Throughout this document, values are a machine-learned model's estimates of what the named functional would produce, not calculations or measurements. Some random noise has been added.

In ML-predicted HSE06, the overall cluster binding energy (all species neutral, positive when more stable than the fully separated parts) associated with a vacant site bordered by one P and two S in substitutional positions in silicon is 6.9 eV.
Question: For the nearest-neighbour configuration of Nb at a site normally held by Si and a single N atom replacing Ge in SiGe, ordered as zinc blende (the real alloy is random) (remark: all defects neutral), what is the pair binding energy in ML-predicted HSE06? Answer: 2.6 eV.
The ML-predicted HSE06 result for the pair stabilization energy (energy saved by combining two neutral defects into a neutral complex) of a pair of adjacent defects in fluorite CaF2 comprising Si at a site normally held by F and a single Sc atom replacing Ca is about 3.5 eV.
The ML-predicted r2SCAN relaxed adhesion energy (work per area to split the interface, minimized over which surface keeps the impurity) for an interface holding 10.4 atoms of P per square nanometre between Bi(0001) and β-gallia-type Ga2O3(100) (remark: not checked against measurements) is 0.2 J/m2.
